{"formula": "Sc2Mo3O12", "sg": "Pbcn", "case": "interstitial Al", "xc": "an ML model of the study of a defect (r2SCAN, against HSE06's band edges)", "remark": "further charges may be stable", "E_form (mid-gap Fermi level, growth conditions favoring the defect) [eV]": 0.6}
{"formula": "Ca4Gd4Ti4Ta3NbO28", "sg": "P2/m", "xc": "ML-r2SCAN", "ε∞": 5.2}
{"formula": "Ga (010) on LaScO3 (010)", "xc": "ML-r2SCAN+rVV10", "remark": "this method failed a lab check", "work of interfacial separation per unit area [J m-2]": 1.3}
{"formula": "Li2AgSn", "sg": "F-43m", "case": "(110) surface", "xc": "ML-r2SCAN", "γ_surf [J m-2]": 0.8}
{"formula": "(10-17) TlCa4InTa2O12 surface", "sg": "R-3", "xc": "ML-r2SCAN", "γ_surf [J m-2]": 1.2}
{"formula": "VS(SH)", "sg": "Cmc21", "case": "(0 1 0)-oriented surface", "xc": "ML-r2SCAN+rVV10", "VBM depth below vacuum [eV]": 5.3}
{"formula": "amorphous Al67As33 oxynitride with 34% N", "xc": "an ML model of a learned potential", "mass per unit volume [g/cm^3]": 3.5}
{"formula": "Ra4NpScO10", "sg": "Pm", "xc": "ML-HSE06", "predicted energy gap [eV]": 2.8}
{"formula": "(1 1 0) Ba6Sn2NF surface", "sg": "Fm-3m", "xc": "ML-r2SCAN+rVV10", "workfunction [eV]": 1.9}
{"formula": "Ca2Pd4As3", "sg": "I-4m2", "case": "(112) surface", "xc": "ML-r2SCAN", "γ_surf [J m-2]": 0.9}
{"formula": "Ti3NbSiSnC", "sg": "R-3m", "xc": "ML-PBEsol", "ρ(300 K) [μΩ-cm]": 36}
{"formula": "K3NiH4I", "sg": "P4/nmm", "xc": "ML-HSE06", "predicted energy gap [eV]": 3.5}